Surrogate-model predictions (not first-principles results):

When amorphous Si0.52La0.27Nb0.21O1.97 is calculated with ML-r²SCAN+rVV10 (remark: a learned potential made the glass), the per-atom formation energy is -3.18 eV per atom.
We ran ML-DFT-r2SCAN on Y3Sc3Ge2Au2Se14 [C2, #5] and found that its static k value is 17.9.
When the Al0.25Ga0.75As0.875P0.125/GaSb0.375As0.625 heterojunction, strained to GaAs (110) is calculated with ML-HSE06+SOC (remark: this method failed a lab check), the conduction-band edge of the second layer above that of the first layer is -0.13 eV.
When the (10-13) surface of Zn6FeRhO9 [P63/mmc] (from the bulk band edges) is calculated with ML-DFT-HSE06, the ionization energy is 5.80 eV.
When the interface between LuB2 and 4H-SiC(000-1) is calculated with ML-r²SCAN with HSE06 band edges (remark: this method failed a lab check), the barrier height ΦBn is 1.08 eV.
We ran ML-DFT-r2SCAN on a Ba3In2(NbO4)4(001) slab [P21/c, #14] and found that its surface energy σ is 1.00 J/m².
When amorphous As47Sb6Se47 is calculated with ML-DFT-HSE06 (remark: a learned potential made the glass), the estimated bandgap without tail states is 1.99 eV.
We ran ML-DFT-r2SCAN on neutral V_Sb in Ta5Si3Sb [P63/mcm, #193] (under antimony-rich conditions) and found that its formation energy E_f is 0.42 eV.